| Formula | Method | Electron Schottky barrier [eV] |
|---|---|---|
| scandium trialuminide (111) coating on orthorhombic perovskite-type strontium hafnate (001) | ML-r2SCAN+rVV10 with HSE06 band edges | 1.43 |